| Compound | Symmetry | Theory | Remark | Result |
|---|---|---|---|---|
| Al₀.₆₃Si₀.₃₇O₁.₂₉N₀.₂₆ glass | - | ML-r2SCAN | a learned potential made the glass | formation energy E_f -2.67 eV per atom |
| trigonal Pr₂O₂Se (0001) with a hexagonal NbB₂ (10-11) overlayer | - | ML-r2SCAN+rVV10 | this method failed a lab check | separation work 1.31 J/m^2 |
| Hg₀.₀₆₂₅Zn₀.₉₃₇₅S₀.₆₈₇₅Te₀.₃₁₂₅/Al₀.₁₈₇₅Ga₀.₈₁₂₅As heterojunction (substrate: GaAs(001)) | - | ML-HSE06+SOC | this method failed a lab check | valence band offset (first layer relative to the second layer) -0.42 eV |
| CaO/MoS₂ monolayer insulator-semiconductor interface | - | ML-r2SCAN with hybrid band edges | a learned potential made the glass; this method failed a lab check | conduction band offset (insulator relative to the semiconductor) 2.94 eV |
| amorphous Zr0.9Hf0.1O2 on SiGe | - | ML-r2SCAN with hybrid band edges | a learned potential made the glass; this method failed a lab check | conduction band offset (insulator relative to the semiconductor) 1.52 eV |
| Zr4Ti3HSe13 | Pmn21 | ML-r2SCAN+rVV10 | - | ΔH_f -1.37 eV per atom |
| LaScO3/BaSnO3 on PbZr0.5Hf0.5O3(001) | - | an ML model of a dielectric-dependent hybrid+SOC | this method failed a lab check | conduction band offset (second layer relative to the first layer) -3.51 eV |
| tetragonal DyScSb₂O₇ | No. 134 | ML-r2SCAN, quasi-harmonic to first order | - | mean linear thermal expansion coefficient at room temperature from r2SCAN 8.3 10⁻⁶/K |